Surrogate-model predictions

With estimated HSE06, we obtain for In substituting for Ge and the Cl interstitial side by side in diamond-cubic Ge (Fd-3m) a binding energy for In_Ge(-1) + Cl_i(+1) → In_Ge–Cl_i(0) of 0.59 eV.
Calculations on the Ga_Al-Zr_Al complex in θ-Al2O3 (C2/m) with ML-HSE06 yield a binding energy (positive if they attract) (Ga_Al(0) + Zr_Al(-1) → Ga_Al–Zr_Al(-1)) of 0.3 eV.
Calculations on one Sr atom in place of a host In atom in the first coordination shell of substitutional Mo on the In site in bixbyite In2O3 with ML-predicted HSE06 yield a complex binding energy, Mo_In(+3) + Sr_In(-1) → Mo_In–Sr_In(+2) of 1.35 eV.
Calculations on the Mo interstitial in charge state +1 in ZnS (F-43m) (zinc-blende) with ML-r2SCAN yield a rate-limiting migration barrier of 0.8 eV.
With ML-HSE06, we obtain for a complex of Mg substituting for Si and one Ge atom in place of a host C atom at nearest-neighbour separation in 4H-SiC a neutral-state association energy of 1.12 eV.
Calculations on Ga occupying one O site as a nearest neighbour of K at a site normally held by Ce in fluorite CeO2 with surrogate HSE06 yield a neutral binding energy of 5.75 eV.
With estimated HSE06, we obtain for the Ca_La substitutional defect adjacent to H at an interstitial site in hexagonal La2O3 (P-3m1) a Fermi-level-dependent binding energy at the conduction band's bottom of -0.05 eV.
Calculations on a nearest-neighbor pair of O replacing a Si atom and K at a Si site in alpha-quartz SiO2 (P3221) with ML-estimated HSE06 (remark: shallow levels aren't counted) yield a location of ε(-2/-3) above the valence band edge of 4.5 eV.
Calculations on a nearest-neighbor pair of Mo replacing a Ga atom and Al substituting for Ga in wurtzite GaN (P63mc) with ML-estimated HSE06 yield a binding energy (positive if they attract) (Al_Ga(0) + Mo_Ga(+2) → Al_Ga–Mo_Ga(+2)) of -0.05 eV.
With ML-predicted HSE06, we obtain for Ag on Ga's site next to Nb on Zn's site in InGaZnO4 (P2/m) (an ordered alloy) a binding energy (positive if they attract) (Ag_Ga(-2) + Nb_Zn(+2) → Ag_Ga–Nb_Zn(0)) of 1.52 eV.
With surrogate HSE06, we obtain for a nearest-neighbor pair of a missing gallium atom and carbon at a gallium site in β-Ga2O3 (remark: shallow levels aren't counted) a +1/0 thermodynamic level (from VBM) of 1.24 eV.
With surrogate HSE06, we obtain for B on Be's site next to Re on Be's site in wurtzite BeO (P63mc) a binding energy (positive if they attract) (B_Be(+1) + Re_Be(-1) → B_Be–Re_Be(0)) of 1.7 eV.